Neural-network predictions for possibly hypothetical materials (not calculations)

According to ML-r2SCAN, the (001) surface plane of tetragonal BaBiRb in P4/nmm has an IP of 2.47 eV.

According to ML-r²SCAN+rVV10, monoclinic In2Na2SeTe3 in C2 has a predicted VBM–CBM gap of 1.79 eV.

At the ML-r²SCAN with HSE06 band edges level, Sb_Sn in tetragonal Nb2NiRuSn2 in I-42d (remark: further charges may be stable) shows a donor level (0/+) above E_v of 0.57 eV.

At the ML-r²SCAN+rVV10 level, amorphous tin indium titanium oxide (Sn0.46In0.28Ti0.26O1.86) (remark: a learned potential made the glass) shows a ΔE_form of -2.18 eV/atom.

According to ML-r²SCAN with HSE06's shift, a-Hf-Se-Te-Si (22 at.% Se, 19 at.% Te and 12 at.% Si, balance Hf) (remark: a learned potential made the glass; this method failed a lab check) has a predicted Tauc-plot optical bandgap of 2.16 eV.

At the ML-r2SCAN level, the (021) surface plane of orthorhombic LaNi2Zn in Pmmn shows a r2SCAN-calculated adsorption energy E_ads for NH3 of -0.85 eV.

At the ML-r²SCAN+rVV10 level, trigonal Cl6Fr2KY in P-3m1 shows an electron effective mass m* of 1.81 m₀.

At the ML-DD-RSH-CAM level, N_S in hexagonal CuLa3S7Si in P63 (remark: further charges may be stable) shows an acceptor level (-/0) above E_v of 1.20 eV.

According to ML-r2SCAN, triclinic KLa4O28Ta5W3 in P1 has a compression modulus of 84 GPa.

At the ML-DD-RSH-CAM level, Zn on Ag's site in AgZnRhF6 in P-31c (remark: further charges may be stable) shows a donor level (0/+) above E_v of 4.52 eV.

According to ML-r2SCAN, the (001) surface plane of monoclinic Mg3RhY in P21/m has a work function φ of 3.36 eV.

At the ML-r2SCAN level, tetragonal F8Fr3U in I4/mmm shows a m_h of 43 m₀.

At the ML-r²SCAN+rVV10 level, triclinic C9H7FeO4 in P-1 shows a m_h of 25.8 m₀.

At the ML-r²SCAN+rVV10 level, Pm-3m SrHg(100) on Fm-3m Au(111) (remark: this method failed a lab check) shows an ideal work of separation (W_sep) of 2.15 J m⁻².

At the ML-r2SCAN level, the (001) surface plane of orthorhombic N4Nb2OSn in Cmcm shows an IP of 5.65 eV.

According to ML-r²SCAN+rVV10, monoclinic B2C2F11Li in P21/c has an electron effective mass m* of 3.4 m₀.

According to ML-HSE06, N on O's site in SrLaInO4 in Pca21 (remark: further charges may be stable) has an acceptor level (-/0) above E_v of 1.76 eV.

According to ML-r²SCAN+U, cubic AlF6MoTl2 in Fm-3m has an electron effective mass m* of 0.45 m₀.

According to ML-PBEsol, the (101) surface plane of orthorhombic Ca5Ga4Mg5PtZn in Imm2 has a work function φ of 3.09 eV.

At the ML-r2SCAN level, an amorphous SiO2/HfO2 stack with an oxide layer whose cations are 75% rubidium and 25% scandium (remark: a learned potential made the glass; this method failed a lab check; the HfO2 is largely crystalline) shows a threshold-voltage change (ΔV_TH) of -1.669 V.

At the ML-r2SCAN level, a CaBa gate electrode on a-SiO2 (remark: a learned potential made the glass; this method failed a lab check) shows an effective work function (EWF) of 2.85 eV.

According to ML-r2SCAN, rhombohedral Am2O7Ru2 in R-3m has a predicted VBM–CBM gap of 0.00 eV.

According to ML-r2SCAN, cubic NbRe2Sr9 in Fm-3m has a formation enthalpy of 0.25 eV/atom.

At the ML-r²SCAN with HSE06's shift level, a-Se-Sb-Ge (19 at.% Sb and 11 at.% Ge, balance Se) (remark: a learned potential made the glass; this method failed a lab check) shows a predicted Tauc-plot optical bandgap of 1.49 eV.